Estimates, from a fitted model

ML-estimated formation enthalpy [eV/at.]:
La2Yb2SmFeSe9, -1.82
DyTl3 (space group Pm-3m), -0.33
Ba3Hg2, -0.45
GeH2Se2S, -0.25
ZnH4O2F2, -1.58
Cs4CdCl6, -2.08
Na4MgTiTeS4, -1.36
La2Ni9B (space group P6/mmm), -0.31